{"formula": "AlMgPd2Sr", "sg": "I-4m2", "xc": "ML-r²SCAN", "modulus of rigidity (G) [GPa]": 23.4}